{"compound": "La₄TaZn₄RhAu", "space_group": "Pmn2₁", "method": "ML-r²SCAN", "orientation-averaged linear expansion coefficient α(300 K) [10⁻⁶/K]": 12.1}
{"compound": "HfTiN", "space_group": "Cmmm", "method": "ML-r²SCAN, quasi-harmonic to first order", "mean linear thermal expansion coefficient at 300 K from r2SCAN [10⁻⁶/K]": 6.0}